Estimates for ideal, clean interfaces

With ML-r2SCAN+rVV10, we obtain for the cubic Ir₃Ge₇(100)/cubic titanium carbide (100) interface an ideal work of separation (W_sep) of 2.01 J/m².
Calculations on the fcc platinum(110)/hexagonal rhenium(0001) interface with ML-r2SCAN+rVV10 yield an ideal work of separation (W_sep) of 4.61 J/m².
With ML-r2SCAN+rVV10, we obtain for the fcc aluminum(100)/cubic rubidium bromide (100) interface (remark: this method failed a lab check: work of separation) an ideal work of separation (W_sep) of 0.24 J/m².
Calculations on the rock-salt thorium monoselenide (100)/titanium disilicide (111) (Fddd) interface with ML-r2SCAN+rVV10 yield an ideal work of separation (W_sep) of 1.86 J/m².
Calculations on the orthorhombic yttrium monosilicide (001)/B2 VTc(111) interface with ML-r2SCAN+rVV10 yield an ideal work of separation (W_sep) of 3.34 J/m².
Calculations on the B2 TbMg(100)/tetragonal dititanium nitride (210) interface with ML-r2SCAN+rVV10 yield an ideal work of separation (W_sep) of 2.84 J/m².
Calculations on P-3m1 SrMg2N2(0001) on Fdd2 PdF4(100) with ML-r2SCAN+rVV10 yield an ideal work of separation (W_sep) of 4.56 J/m².
Calculations on the C15 LuIr₂(111)/β′-NbRu(101) interface with ML-r2SCAN+rVV10 yield an ideal work of separation (W_sep) of 5.05 J/m².
With ML-r2SCAN+rVV10, we obtain for the C49 zirconium disilicide (001)/hexagonal Pd₂Ge(112̄1) interface an ideal work of separation (W_sep) of 2.88 J/m².
With ML-r2SCAN+rVV10, we obtain for I4/m Ti5Se4(100) on P4/mmm FePt(101) an ideal work of separation (W_sep) of 2.16 J/m².
Calculations on I-42d CuInSe2(101) on C2/m Sc2Si2O7(010) with ML-r2SCAN+rVV10 yield an ideal work of separation (W_sep) of 0.59 J/m².
With ML-r2SCAN+rVV10, we obtain for the tetragonal germanium dioxide (110)/cubic tin telluride (110) interface an ideal work of separation (W_sep) of 0.71 J/m².
With ML-r2SCAN+rVV10, we obtain for the fcc platinum(100)/orthorhombic InGaN₂(110) [wurtzite (10-10)] interface (remark: this method failed a lab check: work of separation) an ideal work of separation (W_sep) of 2.81 J/m².
Calculations on the tetragonal barium orthoplumbate (110)/cubic cesium bromide (110) interface with ML-r2SCAN+rVV10 yield an ideal work of separation (W_sep) of 0.42 J/m².
Calculations on the fcc silver(111)/hexagonal magnesium(101̄0) interface with ML-r2SCAN+rVV10 yield an ideal work of separation (W_sep) of 1.79 J/m².
Calculations on the orthorhombic LaRh(001)/hexagonal perovskite Ba₅Nb₄O₁₅(0001) interface with ML-r2SCAN+rVV10 (remark: this method failed a lab check: work of separation) yield an ideal work of separation (W_sep) of 1.22 J/m².
Calculations on the cubic Nb₃Al₂C(110)/α-V₂C(110) interface with ML-r2SCAN+rVV10 yield an ideal work of separation (W_sep) of 4.92 J/m².
Calculations on Pm-3m HfIr3(111) on P63/mmc GaS(0001) with ML-r2SCAN+rVV10 (remark: this method failed a lab check: work of separation) yield an ideal work of separation (W_sep) of 1.21 J/m².
Calculations on I41/amd YSi2(001) on R-3m As(0001) with ML-r2SCAN+rVV10 yield an ideal work of separation (W_sep) of 0.6 J/m².
Calculations on the WC-type zirconium monotelluride (101̄0)/tetragonal Ir₃Si(101) interface with ML-r2SCAN+rVV10 yield an ideal work of separation (W_sep) of 1.71 J/m².
With ML-r2SCAN+rVV10, we obtain for the orthorhombic V₆Si₅(010)/rhombohedral LiPb(101̄1) interface an ideal work of separation (W_sep) of 1.81 J/m².
Calculations on the β-W(110)/L12 CuAu₃(110) interface with ML-r2SCAN+rVV10 yield an ideal work of separation (W_sep) of 4.11 J/m².
With ML-r2SCAN+rVV10, we obtain for vanadium(110) on vanadium nitride (110) (remark: this method has passed no lab check, and failed one on pairs that react) a separation work of 5.3 J/m².
Calculations on the hexagonal manganese bismuth (101̄0)/hexagonal zirconium(101̄1) interface with ML-r2SCAN+rVV10 yield an ideal work of separation (W_sep) of 2.44 J/m².